YSc5Al3 (space group P63/mcm) by ML-r2SCAN -> reflectance at 550 nm 48 %
AlSi29C29N (space group P31m, #157), (10-10) surface by ML-r2SCAN -> azimuthally averaged tensile surface stress -0.4 N/m
InS2 (space group Pnnm, #58), calculated at 300 K by ML-r2SCAN -> 100 × κ_C/(κ_P + κ_C) 4
TlCu2ICl2 (space group P21/m, #11) by ML-r2SCAN+rVV10 -> estimated SOC-corrected minimum direct gap 2.2 eV
Sb(0001) in contact with W-terminated W2B(001) by ML-r2SCAN+rVV10 (remark: this method failed a lab check) -> Young–Dupré contact angle 0 degrees
Ca(AsF6)(BF4) (space group Pnma, #62) by ML-r2SCAN + SOC -> CB spin-splitting coefficient α 0.000 eV Å
Sc10In3O3 (space group P-62m, #189) by ML-r2SCAN -> cohesive energy (E_coh) 5.0 eV per atom
Y3Fe2Co4 (space group P4332) by ML-r2SCAN -> spin polarisation P(E_F) -37 %